## amorphous Te$_{0.45}$Ge$_{0.39}$Sb$_{0.16}$
an ML model of a learned potential results
mass density: 5.59 g/cc

## amorphous Se$_{0.74}$Al$_{0.17}$Sb$_{0.09}$
an ML model of a learned potential results
mass density: 4.28 g/cc

## amorphous As$_{0.54}$Se$_{0.21}$Sb$_{0.15}$Si$_{0.1}$
an ML model of a learned potential results
mass density: 4.58 g/cc

## amorphous silicon magnesium oxynitride (Si$_{0.93}$Mg$_{0.07}$O$_{1.734}$N$_{0.131}$)
an ML model of a learned potential results
mass density: 2.31 g/cc

## amorphous As15Si14Ge8S63
an ML model of a learned potential results
mass density: 2.25 g/cc

## amorphous aluminum strontium oxynitride (Al$_{0.91}$Sr$_{0.09}$O$_{1.189}$N$_{0.178}$)
an ML model of a learned potential results
mass density: 3.13 g/cc

## amorphous Si$_{0.55}$Y$_{0.28}$Ti$_{0.09}$La$_{0.08}$O$_{1.82}$
an ML model of a learned potential results
mass density: 3.57 g/cc

## amorphous S81Y19 oxynitride with 32% N
an ML model of a learned potential results
mass density: 3.52 g/cc

## amorphous Si$_{0.34}$Ta$_{0.33}$Al$_{0.33}$O$_2$
an ML model of a learned potential results
mass density: 4.09 g/cc

## amorphous Si50Al46Sr4 oxynitride with 12% N
an ML model of a learned potential results
mass density: 2.70 g/cc

## amorphous Si52Sc23Al15La10 oxynitride with 27% N
an ML model of a learned potential results
mass density: 3.40 g/cc

## amorphous Te$_{0.58}$Ga$_{0.25}$Se$_{0.13}$As$_{0.04}$
an ML model of a learned potential results
mass density: 5.22 g/cc

## amorphous Se$_{0.89}$As$_{0.11}$
an ML model of a learned potential results
mass density: 4.10 g/cc

## amorphous Te$_{0.51}$Ge$_{0.3}$Ga$_{0.12}$As$_{0.07}$
an ML model of a learned potential results
mass density: 5.25 g/cc

## amorphous As22Ga7Se71
an ML model of a learned potential results
mass density: 4.30 g/cc

## amorphous silicon lanthanum titanium oxynitride (Si$_{0.69}$La$_{0.25}$Ti$_{0.06}$O$_{1.607}$N$_{0.179}$)
an ML model of a learned potential results
mass density: 3.50 g/cc

## amorphous silicon aluminum titanium oxynitride (Si$_{0.61}$Al$_{0.3}$Ti$_{0.09}$O$_{1.147}$N$_{0.469}$)
an ML model of a learned potential results
mass density: 2.73 g/cc

## amorphous Sb$_{0.52}$As$_{0.3}$Se$_{0.13}$Si$_{0.05}$
an ML model of a learned potential results
mass density: 5.47 g/cc

## amorphous Se$_{0.5}$Te$_{0.33}$Ga$_{0.1}$Ge$_{0.07}$
an ML model of a learned potential results
mass density: 4.83 g/cc

## amorphous Si$_{0.53}$Y$_{0.28}$Mg$_{0.19}$O$_{1.67}$
an ML model of a learned potential results
mass density: 3.32 g/cc

## amorphous Al$_{0.56}$Sc$_{0.22}$Si$_{0.13}$Sr$_{0.09}$O$_{1.52}$
an ML model of a learned potential results
mass density: 3.18 g/cc

## amorphous As51Te40Se9
an ML model of a learned potential results
mass density: 5.13 g/cc

## amorphous Ge29Se56Te15
an ML model of a learned potential results
mass density: 4.23 g/cc

## amorphous La$_{0.56}$Al$_{0.35}$Si$_{0.09}$O$_{1.54}$
an ML model of a learned potential results
mass density: 4.95 g/cc